Estimates, from a fitted model

Subject: Cd<sub>0.77</sub>Sn<sub>0.23</sub>Te ML-estimated total thermal conductivity
Hi, the value is 0.151 W/(m K).
Subject: CsPbI<sub>1.46</sub>Br<sub>1.54</sub> ML-estimated band gap
Hi, the value is 2.32 eV.
Subject: Hf<sub>3</sub>SnF<sub>8</sub> ML-estimated ε_0
Hi, the value is 6.2.
Subject: CdSm2S4 (space group I-43d) ML-estimated band gap
Hi, the value is 2.76 eV.